Estimates, from a fitted model

compound | ML-estimated heat of formation [eV per atom]
TiSiI2O9: -1.67
AsCsO3: -1.79
Cs2PdBr4 (cesium tetrabromopalladate(II)): -1.44
Sr3Si2O7: -3.40
SrLiGe2NO8: -1.87
cadmium copper oxide CdCu2O3 (Pmmn, orthorhombic): -0.92
Co2S3: -0.53
K2GeBr6: -1.30